Within ML-DFT (r2SCAN), Ti11Mn2V6N17 (P4mm, no. 99) is found to have an estimated band gap of 0.0 eV.
SrRh2Al3 (C2/m, no. 12) was studied in ML-DFT (r2SCAN), where its bulk modulus equals 88 GPa.
Within ML-DFT (r2SCAN), Hf2Si3As (Amm2) is found to have an estimated band gap of 0.0 eV.
Within ML-DFT (r2SCAN), cubic Mg3N2 is found to have a clamped-ion permittivity ε_∞ computed with the r2SCAN functional of 4.9.